Rough figures, taken from calculations and perturbed at random

wurtzite GaN, defect pair of substitutional O on the N site and substitutional Fe on the Ga site (O_{N}–Fe_{Ga}) by approximate HSE06 => Eb for neutral pair from neutral constituents (positive if bound) 0.94 eV
C [Fd-3m], Sn on C's site next to a vacancy of C by approximate HSE06 => Eb for EF at midgap (positive if bound) 9.34 eV
diamond-cubic Ge [Fd-3m, No. 227], defect pair of an interstitial H atom and substitutional P (Hᵢ–P_{Ge}) by approximate HSE06 => Eb for neutral pair from neutral constituents (positive if bound) 1.55 eV
4H-SiC, defect pair of a C-on-Si antisite and a C-on-Si antisite (C_{Si}–C_{Si}) by approximate HSE06 => Eb for EF at the CBM (positive if bound) 0.29 eV
rocksalt MgO, defect pair of an interstitial H atom and a Mg vacancy (Hᵢ–V_{Mg}) by approximate HSE06 => Eb for (V_{Mg}–Hᵢ) (q = -3) formed from V_{Mg} (q = -2) + Hᵢ (q = -1) (positive if bound) -0.66 eV
corundum (Al₂O₃), defect pair of an interstitial Cu atom and substitutional Ca on the Al site (Cuᵢ–Ca_{Al}) by approximate HSE06 => Eb for (Ca_{Al}–Cuᵢ) (q = +1) formed from Ca_{Al} (q = -1) + Cuᵢ (q = +2) (positive if bound) 1.2 eV
rutile GeO2 [P42/mnm], Sb on Ge's site next to a vacancy of Ge by approximate HSE06 (remark: the host may rearrange around Sb_Ge–v_Ge(+1); v_Ge(0) can rearrange into a lower defect; the host may rearrange around v_Ge(0); v_Ge can rearrange into a lower defect) => Eb for (Sb_{Ge}–V_{Ge}) (q = +1) formed from Sb_{Ge} (q = +1) + V_{Ge} (q = 0) (positive if bound) 0.63 eV
B1 N1 [F-43m, No. 216], defect pair of a N vacancy and substitutional O on the N site (V_{N}–O_{N}) by approximate HSE06 (remark: O_N–v_N can rearrange into a lower defect; v_N can rearrange into a lower defect) => Eb for (O_{N}–V_{N}) (q = 0) formed from O_{N} (q = +1) + V_{N} (q = -1) (positive if bound) 2.64 eV
wurtzite AlN [P6₃mc, No. 186], defect pair of substitutional S on the N site and substitutional S on the N site (S_{N}–S_{N}) by approximate HSE06 => Eb for neutral pair from neutral constituents (positive if bound) 0.56 eV
baddeleyite-type HfO₂, defect pair of an O interstitial and an interstitial H atom (Oᵢ–Hᵢ) by approximate HSE06 => Eb for (Hᵢ–Oᵢ) (q = -1) formed from Hᵢ (q = +1) + Oᵢ (q = -2) (positive if bound) 0.93 eV
zincblende InP, defect pair of substitutional N on the P site and substitutional Cd on the In site (N_{P}–Cd_{In}) by approximate HSE06 => Eb for (Cd_{In}–N_{P}) (q = -1) formed from Cd_{In} (q = -1) + N_{P} (q = 0) (positive if bound) 0.09 eV
2H-MoS₂, defect pair of substitutional Ta on the Mo site and substitutional C on the S site (Ta_{Mo}–C_{S}) by approximate HSE06 => Eb for EF at the CBM (positive if bound) -0.73 eV